Estimates for ideal, clean interfaces

crystal; functional; remark; work of separation [J/m²]
P63/mmc Mo2GaC(0001) on Fm-3m SrSe(100); ML-predicted r2SCAN+rVV10; this method failed a lab check: work of separation; 1.6
Co2MnGe (100) grown on TiS2 (0001); ML-predicted r2SCAN+rVV10; this method failed a lab check: work of separation; 2.1
TiSi2 (001) [Fddd] grown on LaSeF (10-10); ML-predicted r2SCAN+rVV10; this method failed a lab check: work of separation; 0.9
Pd7Se4 (010) grown on SrMg2As2 (10-11); ML-predicted r2SCAN+rVV10; this method failed a lab check: work of separation; 1.6
Cu3TaTe4 (100) grown on AlInP2 (001) [zincblende (100)]; ML-predicted r2SCAN+rVV10; -; 1
Sc5Si3 (0001) grown on Ga (100); ML-predicted r2SCAN+rVV10; -; 2.9
Au (111)/Na2O (111) interface; ML-predicted r2SCAN+rVV10; this method failed a lab check: a work of adhesion's change between two substrates; 0.7
LaZn5 (0001) grown on YAlO3 (110); ML-predicted r2SCAN+rVV10; this method failed a lab check: work of separation; 1.3
Ni5Ge3 (100) grown on cubic SrZrO3 (100); ML-predicted r2SCAN+rVV10; this method failed a lab check: work of separation; 1.6
HfRu (111) grown on Mo (100); ML-predicted r2SCAN+rVV10; -; 4.9
R-3m Bi(0001) on F-43m GaAs(111)B; ML-predicted r2SCAN+rVV10; this method failed a lab check: work of separation; 0.6
YCu5 (10-10) grown on PbClF (001); ML-predicted r2SCAN+rVV10; this method failed a lab check: work of separation; 0.8
Nb3Se4 (10-10) grown on AlAs (110); ML-predicted r2SCAN+rVV10; this method failed a lab check: work of separation; 0.9
HfRu (110) grown on Cu2SnS3 (010); ML-predicted r2SCAN+rVV10; this method failed a lab check: work of separation; 2.7
monoclinic Ga2O3 (100) grown on AlGaAs2 (100) [zincblende (110)]; ML-predicted r2SCAN+rVV10; -; 0.6
Zr3Te (100) grown on Au (100); ML-predicted r2SCAN+rVV10; -; 3.2
WN (10-12) grown on HfIr3 (111); ML-predicted r2SCAN+rVV10; -; 5.6
Be (0001) grown on TaB2 (10-11); ML-predicted r2SCAN+rVV10; -; 2.7
P63/mmc Cd(0001) on P-3m1 Hf2N2S(0001); ML-predicted r2SCAN+rVV10; this method failed a lab check: work of separation; 0.7
FeCo (110) grown on Co2MnSi (110); ML-predicted r2SCAN+rVV10; -; 5.2
BeTe (110) grown on KMgF3 (110); ML-predicted r2SCAN+rVV10; -; 1.1
Nb3Ge (100) grown on CaHCl (001); ML-predicted r2SCAN+rVV10; this method failed a lab check: work of separation; 0.7
CuAu (101) grown on Ti2GaN (0001); ML-predicted r2SCAN+rVV10; -; 4.1
KErS2 (10-14) grown on TlSbTe2 (01-12); ML-predicted r2SCAN+rVV10; -; 0.4
Pnnm NiSb2(101) on P21/c TaON(11-1); ML-predicted r2SCAN+rVV10; this method failed a lab check: work of separation; 0.7
Pm-3m NbRh3(100) on Pm-3m VRh3(100); ML-predicted r2SCAN+rVV10; -; 6.4
BaI2 (100) grown on TiS3 (101); ML-predicted r2SCAN+rVV10; -; 0.3
Sb2Te (0001) grown on TaN (11-20) [P-6m2]; ML-predicted r2SCAN+rVV10; -; 1.8
AuSn4 (010) grown on Ti3AlN (100); ML-predicted r2SCAN+rVV10; -; 2.3
CdGeAs2 (110) grown on RuSi (110); ML-predicted r2SCAN+rVV10; -; 1.9
Pm-3m HoMg(100) on P63/mmc Nb2AlC(0001); ML-predicted r2SCAN+rVV10; -; 3.2
Ta (100) grown on SnSe2 (0001); ML-predicted r2SCAN+rVV10; this method failed a lab check: work of separation; 3.9